# Learned estimates of DFT results for possibly hypothetical materials

With ML-r2SCAN, we obtain for Nb–Ti–Si–O glass (14.2 at.% Nb, 10.2 at.% Ti, 6.5 at.% Si and 69 at.% O) (remark: a learned potential made the glass) a static dielectric constant of 18.1.
With ML-r2SCAN+rVV10, we obtain for single-layer tin selenide supported on gallium (010) a unrelaxed work of separation of 1.05 J/m².
With ML-r2SCAN, we obtain for Nd9Lu3In10Ga2O36 (P-1) a bulk modulus of 165 GPa.
Calculations on Ho2Hf (I4/mcm) with ML-PBEsol + SOC yield a resistivity at 300 K of 106 μΩ cm.
With ML-r2SCAN+rVV10, we obtain for orthorhombic C14H19NO5Mo (Pmm2) a hole mass of 8.0 m_e.
Calculations on amorphous Al41Sc31N28 oxide with ML-r2SCAN+rVV10 (remark: a learned potential made the glass) yield a formation energy of -2.93 eV/atom.
Calculations on Na3Co2AsO6 (P-3m1) with ML-r2SCAN+U and HSE06 yield an electronic permittivity of 3.57.
With ML-r2SCAN+rVV10 with HSE06 band edges, we obtain for the interface between rhodium (111) and wurtzite-structured zinc oxide (10−10) an electron barrier of 0.47 eV.
With ML-r2SCAN+U, we obtain for the (001) surface of Pb(BF4)F (C2/c) (from the bulk band edges) an ionization potential of 8.68 eV.
Calculations on Mg2P3I (C2/c) (at 300 K) with ML-r2SCAN+rVV10 yield an isotopically pure lattice thermal conductivity of 3.6 W/(m K).
Calculations on the (010) triclinic Ba3BN3 surface (P-1) (from the bulk band edges) with ML-HSE06 yield an ionization potential of 2.08 eV.
With ML-r2SCAN+rVV10 with HSE06 band edges, we obtain for nickel monoaluminide (110) (Pm-3m) on alumina (01-12) (R-3c), lattice match 4 (remark: this method failed a lab check) an electron barrier of 3.71 eV.
With ML-r2SCAN, we obtain for the interchange of one Ti atom and one Sr atom in orthorhombic SrTi2Au (Cmcm) (charge: 0) an energy to exchange two nearby atoms of 2.14 eV.
With ML-r2SCAN+rVV10 with HSE06 band edges, we obtain for antisite Cu on the S sublattice in rhombohedral Cu3VTe3S (R3m) (optimal growth conditions for forming the defect) (remark: further charges may be stable) a formation energy with Fermi level in mid gap of 1.52 eV.
With ML-r2SCAN, we obtain for crystalline Ir3ZrN4 on amorphous HfO2 (remark: a learned potential made the glass) a unrelaxed work of separation of 1.95 J/m².
Calculations on amorphous Sn55Zr45 oxide with ML-r2SCAN (remark: a learned potential made the glass) yield a static dielectric constant of 17.6.
Calculations on the (11-23) surface of Mg2AlB5 (R-3m) with ML-RPBE yield an adsorption energy of N by RPBE of -1.03 eV.
Calculations on orthorhombic Ra2RhPo5 (Pnma) with ML-r2SCAN yield a formation energy of -0.91 eV per atom.
With ML-HSE06+D3, we obtain for RuOCl2 (Pmmn) an estimated band gap of 1.67 eV.
With ML-r2SCAN+rVV10, we obtain for La–P–O glass (36.7 at.% La, 2.3 at.% P and 60.9 at.% O) (remark: a learned potential made the glass) a Young's modulus of 76 GPa.
With ML-r2SCAN+rVV10, we obtain for orthorhombic Ca11AlP9 (Iba2) (temperature: 300) a mean lattice thermal conductivity with one isotope of each element at 300 K by the Boltzmann equation in r2SCAN of 2.12 W/(m K).
Calculations on tetragonal CsNpTaSe4F3 (P4mm) (evaluated at temperature T = 300 K) with ML-r2SCAN+rVV10 yield an isotopically pure lattice thermal conductivity of 1.48 W/(m K).
Calculations on the (110) cubic MnAl3N4 surface (P-43m) with ML-r2SCAN yield a surface energy of 2.01 J/m².
Calculations on the rhodium germanide/AlGaN2 (10-10) contact with ML-r2SCAN with HSE06 band edges (remark: this method failed a lab check) yield an electron barrier of 1.95 eV.
With ML-r2SCAN+rVV10, we obtain for Zr–Ta–Pb–O glass (18.6 at.% Zr, 10.8 at.% Ta, 3.3 at.% Pb and 67.4 at.% O) (remark: a learned potential made the glass) a formation energy of -3.29 eV/atom.
With ML-r2SCAN+rVV10, we obtain for the (0001) rhombohedral Li2BaMg2GeS2 surface (R-3m) a surface energy of 0.54 J/m².
Calculations on the (10-14) rhombohedral EuBiO3 surface (R3c) with ML-r2SCAN+rVV10 yield a surface energy of 0.86 J/m².
With ML-r2SCAN+rVV10, we obtain for the interface between copper (001) and scheelite-structured calcium tungstate (001) (remark: this method failed a lab check) a work of separation of 0.61 J/m².
With ML-r2SCAN, we obtain for the ZrNi–a-Al2O3 interface (remark: a learned potential made the glass; this method failed a lab check) an effective work function of 3.74 eV.
Calculations on orthorhombic potassium gallium hydride (Cmcm) with ML-r2SCAN (remark: without LO-TO splitting) yield a highest zone-center phonon frequency of 1918 cm⁻¹.
With ML-PBEsol, we obtain for orthorhombic Zr2Sc2Ni2Au (Ibam) an estimated band gap of 0.00 eV.
With ML-r2SCAN with hybrid band edges, we obtain for amorphous Zr0.9Er0.1O1.67N0.19 on 4H-SiC (remark: a learned potential made the glass; this method failed a lab check; 4f levels left out) an electron barrier of 0.05 eV.